{"formula": "yttrium sulfide (Y2S3)", "sg": "P2_1/m, monoclinic", "case": "(10-2) facet, from the bulk band edges", "xc": "ML-r²SCAN", "ionization potential [eV]": 6.41}
{"formula": "CsKPo", "sg": "Pnma", "case": "(101) surface, from the bulk band edges", "xc": "ML-r²SCAN", "ionization potential [eV]": 3.19}
{"formula": "LiCaZnAlO4", "sg": "I-4, tetragonal", "case": "(110) facet, from the bulk band edges", "xc": "ML-r²SCAN", "ionization potential [eV]": 5.62}
{"formula": "Cs3AsSe4", "sg": "Pnma, orthorhombic", "case": "(010) facet, from the bulk band edges", "xc": "ML-r²SCAN+rVV10", "ionization potential [eV]": 3.99}
{"formula": "lead zirconium oxide (PbZr4O10)", "sg": "P-1, triclinic", "case": "(-112) facet, from the bulk band edges", "xc": "ML-HSE", "ionization potential [eV]": 7.77}
{"formula": "praseodymium yttrium sulfide (PrY3S6)", "sg": "P2_1/m, monoclinic", "case": "(101) facet, from the bulk band edges", "xc": "ML-r²SCAN+rVV10", "remark": "4f levels left out", "ionization potential [eV]": 6.40}
{"formula": "SeAu2O2", "sg": "I41/amd", "case": "(101) surface, from the bulk band edges", "xc": "ML-HSE", "ionization potential [eV]": 6.52}
{"formula": "Mg3B2N4", "sg": "Pnna", "case": "(010) surface, from the bulk band edges", "xc": "ML-r²SCAN", "ionization potential [eV]": 4.74}
{"formula": "manganese molybdenum sulfide (MnMo2S4)", "sg": "Pbca, orthorhombic", "case": "(101) facet, from the bulk band edges", "xc": "ML-r²SCAN+rVV10", "ionization potential [eV]": 5.12}
{"formula": "barium zirconium oxide (Ba2ZrO4)", "sg": "Pnma, orthorhombic", "case": "(100) facet, from the bulk band edges", "xc": "ML-r²SCAN", "ionization potential [eV]": 4.49}
{"formula": "Rb2Sr2UO6", "sg": "C2/m", "case": "(10-1) surface, from the bulk band edges", "xc": "ML-r²SCAN", "ionization potential [eV]": 4.14}
{"formula": "lead lutetium oxide (Pb4Lu2O7)", "sg": "P2_1, monoclinic", "case": "(010) facet, from the bulk band edges", "xc": "ML-r²SCAN", "ionization potential [eV]": 5.03}
{"formula": "ZnP2O6", "sg": "C2/c", "case": "(110) surface, from the bulk band edges", "xc": "ML-r²SCAN+U", "ionization potential [eV]": 8.51}
{"formula": "Br4ClO8F3", "sg": "P1, triclinic", "case": "(110) facet, from the bulk band edges", "xc": "ML-HSE", "ionization potential [eV]": 8.57}
{"formula": "bismuth copper aluminum sulfide (BiCu2AlS4)", "sg": "I-42m, tetragonal", "case": "(102) facet, from the bulk band edges", "xc": "ML-r²SCAN", "ionization potential [eV]": 5.15}
{"formula": "calcium cadmium phosphide (CaCd2P2)", "sg": "P-3m1, trigonal", "case": "(0001) facet, from the bulk band edges", "xc": "ML-r²SCAN", "ionization potential [eV]": 4.08}